{"compound": "lithium copper oxide LiCuO", "space_group": "I4/mmm, tetragonal", "method": "ML-r²SCAN", "mean lattice thermal conductivity with one isotope of each element at 300 K by the Boltzmann equation in r2SCAN [W/(m K)]": 8.0}
{"compound": "a-Y2O3–WO3–HfO2–SrO (35.1 mol% Y2O3, 36.5 mol% WO3, 21.6 mol% HfO2, 6.8 mol% SrO)", "method": "ML-r²SCAN with HSE06's shift", "remark": "a learned potential made the glass; this method failed a lab check", "predicted Tauc gap [eV]": 4.37}
{"compound": "B8Te9Se3", "space_group": "P-3, trigonal", "system": "at 300 kelvin", "method": "ML-r²SCAN+rVV10", "isotopically pure lattice thermal conductivity [W/(m K)]": 6.6}
{"compound": "calcium nickel platinum oxide CaNi3Pt4O12", "space_group": "Im-3, cubic", "system": "pair of Pt_Ni and Ni_Pt antisite defects, charge: 0", "method": "ML-r²SCAN+U", "energy to exchange two nearby atoms [eV]": 1.62}
{"compound": "In(101)/Pb-terminated tetragonal perovskite-type PbTiO3(100) interface", "method": "ML-r²SCAN+rVV10", "remark": "this method failed a lab check", "work of separation [J/m²]": 0.52}
{"compound": "CaSn(H2PO2)6", "space_group": "R-3, rhombohedral", "system": "(14-50) surface plane", "method": "ML-r²SCAN", "surface energy [J/m²]": 0.17}
{"compound": "Zr-Ti-Rh compound ZrTiRh", "space_group": "Imma, orthorhombic", "method": "ML-r²SCAN", "formation energy [eV per atom]": -0.65}
{"compound": "magnesium zinc oxide MgZnO2", "space_group": "P3m1, trigonal", "system": "Al(Zn)", "method": "ML-HSE", "remark": "further charges may be stable", "transition level above valence band (+1/0) [eV]": 3.49}
{"compound": "Be4Zn3Cd9As2S13", "space_group": "P21/m, monoclinic", "method": "ML-r²SCAN+rVV10", "hole mass [m_e]": 0.65}
{"compound": "manganese cobalt germanide Mn4Co4Ge", "space_group": "P-3m1, trigonal", "system": "(01-13) surface plane", "method": "ML-r²SCAN", "work function [eV]": 4.36}
{"compound": "gadolinium yttrium vanadium oxide Gd3Y3V2O12", "space_group": "C2, monoclinic", "method": "ML-r²SCAN", "predicted band gap [eV]": 0.72}
{"compound": "fresnoite-type K2V3O8", "method": "ML-r²SCAN+U and HSE06", "static dielectric constant": 8.3}
{"compound": "NbGaCu6Ge4S4", "space_group": "C2/c, monoclinic", "method": "ML-r²SCAN", "shear modulus [GPa]": 36.4}
{"compound": "Ca3Lu3Ti10C12N3", "space_group": "P2/m", "method": "ML-r²SCAN", "formation energy [eV per atom]": -0.98}
{"compound": "Pu5Ni2", "space_group": "C2/c", "method": "ML-GGA-PBEsol", "shear modulus [GPa]": 31.0}
{"compound": "Mg3La/Ge(110) interface", "method": "ML-r²SCAN with HSE06 band edges", "remark": "this method failed a lab check", "electron barrier [eV]": 0.58}
{"compound": "P-6m2 WN(10-12) on Fd-3m Si(110), fit 2", "method": "ML-r²SCAN+rVV10 with HSE06 band edges", "remark": "this method failed a lab check", "electron barrier [eV]": 0.56}
{"compound": "bilayer AgC2N2H2O2Cl", "method": "ML-r²SCAN+rVV10", "remark": "this method failed a lab check", "work of separation [J/m²]": 0.345}
{"compound": "InI(010) [Cmcm] with a NaBr(100) [Fm-3m] overlayer, lattice match 2", "method": "ML-r²SCAN+rVV10 with HSE06 band edges", "valence offset (film less substrate) [eV]": -2.36}
{"compound": "YGe/AlGaN2(10-10) interface", "method": "ML-r²SCAN", "interface energy [J/m²]": 0.86}
{"compound": "YNi2(111) [Fd-3m] on Hf2Si(001) [I4/mcm]", "method": "ML-r²SCAN+rVV10", "remark": "this method failed a lab check", "work of separation [J/m²]": 3.76}
{"compound": "Tm(0001) [P63/mmc] deposited on GdAlO3(110) [Pnma]", "method": "ML-r²SCAN+rVV10 with HSE06 band edges", "remark": "this method failed a lab check; 4f levels left out", "electron barrier [eV]": 2.32}
{"compound": "C2/c Li3TaO4(001) on Im-3m Ta(110)", "method": "ML-r²SCAN+rVV10", "remark": "this method failed a lab check", "work of separation [J/m²]": 1.97}
{"compound": "amorphous Ta53Hf31Al16 oxide", "method": "ML-r²SCAN+rVV10", "remark": "a learned potential made the glass", "Young's modulus [GPa]": 111}
{"compound": "rubidium neodymium copper sulfide RbNd2CuS4", "space_group": "Cmcm, orthorhombic", "method": "ML-r²SCAN", "remark": "without LO-TO splitting", "highest zone-center phonon frequency [cm⁻¹]": 322}
{"compound": "amorphous S43Sb6Te51", "method": "an ML model of a learned potential", "density [g/cm³]": 4.69}
{"compound": "ZnO(11-20) [P63mc] with a BaSnF6(11-20) [R-3] overlayer", "method": "ML-r²SCAN+rVV10 with HSE06 band edges", "valence offset (film less substrate) [eV]": -3.70}
{"compound": "1L h-BN supported on NiSi2(111)", "method": "ML-r²SCAN+rVV10 with HSE06 band edges", "remark": "this method failed a lab check", "electron barrier [eV]": 3.20}
{"compound": "indium cobalt telluride In3CoTe8", "space_group": "Pmma, orthorhombic", "system": "(011) surface plane", "method": "an ML model of the study of adsorption in HSE06 (starting from r²SCAN+rVV10's structures)", "adsorption energy of HCOO by HSE06 [eV]": -0.75}
{"compound": "Bi2TeO6(110) [Cmce] with a BiOF(001) [P4/nmm] overlayer", "method": "ML-r²SCAN+rVV10 with HSE06 band edges", "valence offset (film less substrate) [eV]": -0.29}
{"compound": "Cr3Sn/a-HfO2 interface", "method": "ML-r²SCAN", "remark": "a learned potential made the glass; this method failed a lab check", "effective work function [eV]": 4.12}
{"compound": "KH", "space_group": "Pm-3m", "method": "ML-r²SCAN+rVV10", "remark": "without LO-TO splitting", "highest zone-center phonon frequency [cm⁻¹]": 389}